Estimates, from a fitted model

# ML-estimated forbidden gap [eV]; ML-estimated coefficient of thermal expansion [10⁻⁶ K⁻¹]; ML-estimated highest phonon frequency [cm⁻¹]; ML-estimated volume per atom [Å³ per atom]; ML-estimated bulk modulus [GPa]
CsFe(SeO3)2 | 2.7 18.6 868 16.58 33.3
Pb0.3Sn0.46Se0.54Te0.7 | 0.37 15.0 185 30.1 31.8
TiGeTe4 | 0.24 15.4 283 27.8 28.8
Br2H6MgN2 | 5.6 27.1 2780 12.99 21.6
tin cobalt oxide (Sn0.83Co0.17O2) | 3.2 5.9 795 11.43 204
Sr3B2N4 | 3.5 11.9 1797 16.40 72
Ba1.7Cr0.3Cu2Cd2S5 | 1.8 13.9 351 22.5 57
SiSe0.5S1.5 | 3.0 14.2 590 25.5 14.1
Rb0.4Tl1.6InGaSe4 | 1.8 12.6 272 28.5 22.7
Ge0.98Si0.02O2 | 4.9 7.1 955 12.09 83
potassium silver oxide (KAgO3) | 1.9 30.7 747 15.60 34.7
Cs2LiH6N3 | 3.3 26.6 2843 13.81 17.6
Tl5.94Li0.06TeO12 | 2.1 10.1 692 13.39 144
MoSe1.25O0.75 (P63/mmc, #194) | 1.6 8.7 607 17.11 58
bismuth iron oxide (Bi1.92Fe0.08O3) | 2.7 13.5 627 16.32 61
cesium erbium zinc sulfide (CsErZnS3) | 3.3 18.5 344 26.5 32.8
Ga4C2.94Ge0.06 (R-3m, #166) | 1.5 10.3 743 12.80 135
YPSe2O2 | 3.0 10.3 964 20.0 48.0
Zn0.87Ba0.13O | 3.2 7.3 614 13.21 119
BiSBr0.4Cl0.6 | 1.9 20.9 309 25.8 29.3
silver tin bismuth selenide (AgSn0.89Bi0.11Se2) | 0.67 19.4 181 24.1 55
Eu2Co0.05Zn0.95Ge2S6O | 2.4 10.4 582 22.7 50
BaVNO2 | 2.0 12.0 1031 16.26 62
iron germanium sulfide | 1.0 12.8 421 18.74 68
Sm0.8Y0.2NbO4 | 4.6 9.0 820 12.83 159
cesium tin gallium iodide (Cs2Sn0.9Ga0.1I5.97) | 1.2 38.6 177 44.4 10.4
potassium sodium indium bromide (K2NaInBr6) | 3.4 35.4 219 32.5 16.2
Cr(SbO3)2 | 2.0 5.8 793 11.39 161
Sr3F3BiSe3 | 1.4 18.3 306 22.8 52
Ba2La6ScTaSe15 | 1.4 14.3 256 26.9 60
LiZn2P2HO8 | 6.1 10.9 1858 12.05 51
Li2Ti3Ho2O10 | 3.6 11.8 828 11.09 148